Estimates for ideal, clean interfaces

cubic HoMg(100)/cubic LaZn(100) junction / estimated r²SCAN+rVV10 / work of separation 2.46 J m⁻²
I4/mcm Zr2Si(001) on P-3m1 Ho2O2Se(0001) / estimated r²SCAN+rVV10 (remark: this method failed a lab check: work of separation) / work of separation 2.22 J m⁻²
cubic InP(110)/tetragonal CuGaSe₂(101) junction / estimated r²SCAN+rVV10 / work of separation 0.65 J m⁻²
Fm-3m TaC(100) on Pnnm NiSb2(101) / estimated r²SCAN+rVV10 / work of separation 1.21 J m⁻²
orthorhombic Sb₂Se₃(100)/rhombohedral BaTiO₃(112̄0) junction / estimated r²SCAN+rVV10 / work of separation 0.53 J m⁻²
orthorhombic LaRh(001)/hexagonal Zr(0001) junction / estimated r²SCAN+rVV10 / work of separation 2.87 J m⁻²
monoclinic TaSb₂(201̄)/tetragonal NbRu(101) junction / estimated r²SCAN+rVV10 / work of separation 3.19 J m⁻²
hexagonal YGa₂(101̄1)/orthorhombic Cr₃C₂(001) junction / estimated r²SCAN+rVV10 / work of separation 3.43 J m⁻²
cubic Na(110)/tetragonal BaTiO₃(210) junction / estimated r²SCAN+rVV10 (remark: this method failed a lab check: work of separation) / work of separation 1.17 J m⁻²
rhombohedral CuAlO₂(011̄2)/tetragonal LaOF(001) junction / estimated r²SCAN+rVV10 / work of separation 1.12 J m⁻²
hexagonal Co(101̄0)/hexagonal CaIn₂P₂(101̄0) junction / estimated r²SCAN+rVV10 (remark: this method failed a lab check: work of separation) / work of separation 1.66 J m⁻²
tetragonal TaP(001)/rhombohedral AlF₃(101̄4) junction / estimated r²SCAN+rVV10 (remark: this method failed a lab check: work of separation) / work of separation 1.39 J m⁻²